Estimates, from a fitted model

For each compound: ML-estimated band gap [eV]; ML-estimated linear thermal expansion coefficient [10⁻⁶/K]
Bi1.55Sb0.45Te2S [R-3m]: 0.27 15.9
CoCu₂GeSe₄: 1.3 9.3
In₀.₈₁Ga₀.₁₉P: 1.6 5.2
Ba0.8Eu0.2S: 2.2 14.2
VCdS3 [C2/m]: 0.9 11.8
Ba₂GeS₂O₂: 3.8 14.5
La₅MgOs₃O₁₆: 0.9 8.4
AlAs₀.₉₈Sb₀.₀₂: 2.1 4.2